Estimated by a model fitted to DFT

HfZrO4 (Pc), Mg occupying one Hf site as a nearest neighbour of an extra Cu atom between lattice sites, an ordered alloy
functional: ML-estimated HSE06
binding energy (positive if they attract) (between neutral defects): 6.78 eV

wurtzite ZnO (P63mc), 1NN complex of a single Cl atom replacing O with one Ca atom in place of a host Zn atom
functional: estimated HSE06
binding energy of the complex formed via Ca_Zn(0) + Cl_O(+1) → Ca_Zn–Cl_O(+1): -0.08 eV

wurtzite GaN, extra Be atom between lattice sites with a single Li interstitial as its nearest neighbour
functional: ML-predicted HSE06
binding energy (positive if they attract) (Be_i(+2) + Li_i(+1) + 2 e⁻ → Be_i–Li_i(+1)): -0.13 eV

wurtzite AlN (P63mc), Te in place of one N atom paired with an extra, interstitial Cr atom
functional: ML-estimated HSE06
association energy for Te_N(0) + Cr_i(-1) → Te_N–Cr_i(-1): 1.32 eV

zinc-blende GaAs (F-43m), complex of a vacancy on the Ga sublattice and substitutional F on the As site at nearest-neighbour separation
functional: ML-predicted HSE06
binding energy (positive if they attract) (F_As(+2) + v_Ga(-3) → F_As–v_Ga(-1)): 2.96 eV

hexagonal La2O3 (P-3m1), complex of a C_La substitution and an extra, interstitial carbon atom
functional: ML-HSE06
complex binding energy for total charge +1: 2.88 eV

2H-WSe2 (P63/mmc), nearest-neighbor pair of a scandium atom occupying a tungsten site and lutetium in place of one tungsten atom
functional: estimated HSE06
binding energy when E_F lies at mid-gap: 0.15 eV

zircon-type ZrSiO4, nearest-neighbour pair of the Ga-on-O substitution and F occupying one O site
functional: surrogate HSE06
association energy for F_O(+1) + Ga_O(-2) → F_O–Ga_O(-1): 1.5 eV